A fitted model's guesses (not simulated directly)

Within ML-DFT-r2SCAN, Nb3HfMn4 (P4/mmm) is found to have a bare plasma frequency ωpl of 4.87 eV.
RhGaV3Nb3 (No. 66) was studied in ML-DFT-r2SCAN, where its bare plasma frequency ωpl equals 3.18 eV.
Mg7B (No. 12) was studied in ML-DFT-r2SCAN, where its bare plasma frequency ωpl equals 5.21 eV.
Within ML-DFT-r2SCAN, Zr2YCu4Sb4 (Pm) is found to have a bare plasma frequency ωpl of 2.86 eV.